- AlAuPd3 (P-1): ML-DFT (r2SCAN) formation energy -0.5 eV/atom
- ErYO6W (P21): ML-r2SCAN+rVV10 formation energy -3.4 eV/atom